Estimates for ideal, clean interfaces

estimated r2SCAN+rVV10 predicts that ZrRu(100) [Pm-3m] deposited on BaTe2(112) [I4/mcm] (remark: this method failed a lab check: work of separation) has an ideal work of separation of 2.28 J m⁻². estimated r2SCAN+rVV10 predicts that InGaSb2(001) [P-4m2] [zincblende (100)] deposited on InSb(100) [F-43m] has an ideal work of separation of 1.57 J m⁻². estimated r2SCAN+rVV10 predicts that Ir3Ge7(110) [Im-3m] deposited on Nb5Si3(110) [I4/mcm] has an ideal work of separation of 3.72 J m⁻². estimated r2SCAN+rVV10 predicts that Mg(0001) [P63/mmc] deposited on SrMoO4(001) [I41/a] (remark: this method failed a lab check: work of separation) has an ideal work of separation of 0.59 J m⁻². estimated r2SCAN+rVV10 predicts that SnS2(0001) [P-3m1] deposited on CaSO4(100) [Cmcm] has an ideal work of separation of 0.24 J m⁻². estimated r2SCAN+rVV10 predicts that W2B(211) [I4/mcm] deposited on BiOI(001) [P4/nmm] (remark: this method failed a lab check: work of separation) has an ideal work of separation of 0.74 J m⁻². estimated r2SCAN+rVV10 gives InS(100) [Pnnm] deposited on Rb2Se(110) [Fm-3m] an ideal work of separation of 0.51 J m⁻². estimated r2SCAN+rVV10 predicts that Fm-3m Co2MnGa(111) on P-3m1 TiSe2(0001) has an ideal work of separation of 1.78 J m⁻². estimated r2SCAN+rVV10 predicts that Co(111) [Fm-3m] deposited on Ni3C(01-12) [R-3c] has an ideal work of separation of 3.79 J m⁻². estimated r2SCAN+rVV10 gives P42/mnm MoO2(001) on Fd-3m LaNi2(100) an ideal work of separation of 2.7 J m⁻². estimated r2SCAN+rVV10 predicts that P6/mmm YSi2(10-10) on Pm-3m Cu3Au(110) has an ideal work of separation of 2.74 J m⁻². estimated r2SCAN+rVV10 gives GeO2(10-10) [P3121] deposited on NaBiO3(0001) [R-3] an ideal work of separation of 0.71 J m⁻².